- TiN (001)/Y₂Si₂O₇ (111) interface: ML-r²SCAN+rVV10 with HSE06 band edges n-type Schottky barrier height 1.56 eV
- BaInF₅ in P2₁/c, monoclinic: ML-hybrid DFT (HSE06) estimated E_gap 7.00 eV
- Ti₅Pd₄ in Pnma, orthorhombic: ML-DFT (r2SCAN) average linear thermal expansivity at T = 300 K 10.5 ppm/°C
- Mg3Si on amorphous Al2O3: ML-DFT (r2SCAN) (remark: a learned potential made the glass; this method failed a lab check) Φ_m,eff 3.31 eV
- Pt3Sn(111) on SrMoO4(001) (scheelite structure): ML-r²SCAN+rVV10 with HSE06 band edges n-type Schottky barrier height 1.35 eV
- SrGa₄O₇ in P6₃/m, hexagonal: ML-r²SCANh static relative permittivity 11.2
- Ba₂MnZn₂P₂O₂ in I4/mmm, tetragonal: ML-DFT (r2SCAN) (remark: without LO-TO splitting) highest phonon wavenumber at q = 0 (without LO–TO splitting) 413 cm⁻¹
- TiMnGa2 in P4/mmm, neutral Mn vacancy, Mn-rich: ML-DFT (r2SCAN) formation energy E_f 1.14 eV